| Formula | Space group | Method | Incompressibility [GPa] |
|---|---|---|---|
| BaSr2CaPd | P4/mmm, No. 123 | ML-r2SCAN | 20 |